## amorphous Ge20Se60S10Te10
ML-r2SCAN+rVV10 results
remark: a learned potential made the glass
CN_avg: 2

## amorphous nickel-germanium alloy (63 at.% Ni and 37 at.% Ge)
ML-r²SCAN results
remark: a learned potential made the glass
CN_avg: 11

## amorphous Ge26As32Se42
ML-r2SCAN+rVV10 results
remark: a learned potential made the glass
CN_avg: 3

## amorphous Ge36Si36S28
ML-r2SCAN+rVV10 results
remark: a learned potential made the glass
CN_avg: 3